Compound & Space group & System & Method & Result \\
\hline
hexagonal HoHF$_{2}$ & P6$_{3}$/mmc & - & ML-r2SCAN+rVV10 & directionally averaged lattice thermal conductivity κ$_{l}$ at 300 K for a monoisotopic composition (Peierls–Boltzmann equation, r2SCAN) 12 W/(m K) \\
monoclinic Cs$_{2}$SrGeMo$_{3}$O$_{13}$ & P2$_{1}$/c & evaluated at temperature T = 300 K & ML-r²SCAN & k$_{L}$ (no isotope scattering) 0.6 W/(m K) \\